Approximate values from a learned model for possibly hypothetical materials (not calculations).

amorphous SiO2-P2O5-BaO (molar ratio 73.7:11.7:14.5) / ML-r2SCAN+rVV10 (remark: a learned potential made the glass) / formation energy E_f: -2.9 eV per atom
Cr2Na2Se6Sn [No. 12] / ML-HSE06 / ε∞: 7.3